Estimated by a model fitted to DFT

ML-r2SCAN+rVV10 gives FeNi$_{3}$ (111) with a cobalt monosilicide (110) overlayer a work of separation of 3.73 J/m².
ML-r2SCAN+rVV10 gives silver molybdate (111) with an ytterbium (111) overlayer (remark: this method failed a lab check: work of separation) a work of separation of 2.37 J/m².
ML-r2SCAN+rVV10 gives P-3m1 Ag2F(01-11) on Fm-3m Pd(111) a work of separation of 2.13 J/m².
ML-r2SCAN+rVV10 gives magnesium fluoride (110) with a V$_{2}$GaC (10$\bar{1}$0) overlayer (remark: this method failed a lab check: work of separation) a work of separation of 0.79 J/m².
ML-r2SCAN+rVV10 gives Pm-3m SrTl(111) on Fm-3m Fe3Al(100) a work of separation of 1.93 J/m².
ML-r2SCAN+rVV10 predicts that BiGaO$_{3}$ (001) with a LaPt$_{2}$ (110) overlayer (remark: this method failed a lab check: work of separation) has a work of separation of 1.92 J/m².
ML-r2SCAN+rVV10 predicts that beryllium carbide (111) with a Cu$_{3}$Al (100) overlayer (remark: this method failed a lab check: work of separation) has a work of separation of 1.33 J/m².
ML-r2SCAN+rVV10 gives SrN$_{2}$O$_{6}$ (110) with a BaB$_{2}$Se$_{6}$ (001) overlayer a work of separation of 0.26 J/m².
ML-r2SCAN+rVV10 predicts that hexagonal cobalt (0001) with a PaAs$_{2}$ (001) overlayer has a work of separation of 2.78 J/m².
ML-r2SCAN+rVV10 gives Hf(0001) on In2O3(0001) (corundum structure) (remark: this method failed a lab check: a work of adhesion's change between two substrates) a work of separation of 4.9 J/m².
ML-r2SCAN+rVV10 predicts that chromium nitride (100) with a Ba$_{3}$Nb$_{2}$O$_{8}$ (0001) overlayer has a work of separation of 0.52 J/m².
ML-r2SCAN+rVV10 predicts that a rhodium (001) coating on strontium fluoride (110) (remark: this method failed a lab check: a work of adhesion's change between two substrates) has a work of separation of 0.61 J/m².
ML-r2SCAN+rVV10 gives hexagonal cadmium sulfide (10$\bar{1}$0) with a NbIr (100) overlayer (remark: this method failed a lab check: work of separation) a work of separation of 1.98 J/m².
ML-r2SCAN+rVV10 gives yttrium diboride (11$\bar{2}$0) with a gallium (001) overlayer a work of separation of 2.42 J/m².
ML-r2SCAN+rVV10 gives InGaO$_{3}$ (0001) with a vanadium (110) overlayer (remark: this method failed a lab check: work of separation) a work of separation of 3.9 J/m².
ML-r2SCAN+rVV10 gives calcium hydride (100) with a ruthenium (10$\bar{1}$0) overlayer (remark: this method failed a lab check: work of separation) a work of separation of 2.42 J/m².
ML-r2SCAN+rVV10 predicts that an iridium (111) coating on Zr-terminated zirconium tin carbide (0001) (remark: this method has passed no lab check, and failed one on pairs that react) has a work of separation of 5.63 J/m².
ML-r2SCAN+rVV10 predicts that TbMg (100) with a TiRu (100) overlayer has a work of separation of 3.57 J/m².
ML-r2SCAN+rVV10 predicts that silicon carbide (100) (F$\bar{4}$3m) with a cobalt(II) oxide (100) overlayer has a work of separation of 2.35 J/m².
ML-r2SCAN+rVV10 gives Ca$_{3}$AsN (100) with a LuPd (110) overlayer (remark: this method failed a lab check: work of separation) a work of separation of 1.3 J/m².
ML-r2SCAN+rVV10 predicts that F-43m GaSb(110) on R-3 BaSnF6(11-20) has a work of separation of 0.22 J/m².
ML-r2SCAN+rVV10 predicts that Te$_{2}$SO$_{7}$ (010) with a tin telluride (100) overlayer has a work of separation of 0.22 J/m².
ML-r2SCAN+rVV10 gives a lanthanum (111) coating on C54-structured titanium disilicide (111) (remark: this method has passed no lab check, and failed one on pairs that react) a work of separation of 2.62 J/m².
ML-r2SCAN+rVV10 predicts that Pnma MoO3(100) on P21/m PbTi3O7(100) has a work of separation of 0.28 J/m².